These calculated values have been blurred a little, so none is exact

monoclinic ZrO2 (space group P21/c), Ge on Zr's site next to interstitial F by approximate hybrid DFT (HSE06) (remark: Ge_Zr–F_i can rearrange into a lower defect) -> transition level above valence band (0/-1) 1.39 eV
SiC (space group #216), Ge–vacancy pair moving on the Si sublattice, 3C, -1 charge state, unpaired electrons: 3 by approximate DFT (r2SCAN) (remark: If the spin changes on the way, to 1 unpaired electrons, the barrier in r2SCAN could be as low as 3.52 eV; If the spin changes on the way, to 1 unpaired electrons, the barrier in HSE06 could be as low as 3.47 eV) -> migration barrier (in all three dimensions) 3.85 eV
CaF2 (space group Fm-3m), O on F's site next to O on F's site by approximate hybrid DFT (HSE06) -> transition level above valence band (+2/+1) 2.76 eV
Ru, Pd–vacancy pair moving on the Ru sublattice by approximate DFT (r2SCAN) -> migration barrier (in all three dimensions) 2.76 eV
Nb (space group Im-3m), F migration by the interstitial mechanism, bcc by approximate DFT (r2SCAN) -> migration barrier (in all three dimensions) 0.22 eV
GaAs, Zn–Ga defect pair (Zn_Ga–Ga_As) by approximate hybrid DFT (HSE06) -> transition level above valence band (+1/0) -0.14 eV
ZnO, Li–Li defect pair (Li_Zn–Li_Zn) by approximate hybrid DFT (HSE06) (remark: a level of Li_Zn(0) may be missing; Li_Zn probably holds its hole too weakly here) -> binding energy (positive if they attract) (Fermi level at the valence band's top) 0.69 eV
ferroelectric orthorhombic HfO2, Si–Al defect pair (Si_Hf–Al_Hf) by approximate hybrid DFT (HSE06) -> binding energy (positive if they attract) (between neutral defects) 0.85 eV